# Machine-learning estimates for materials that may not exist (not calculations)

[ML-r2SCAN] ZrRhPdAu in I-4m2: second-order elastic constant C33 = 260 GPa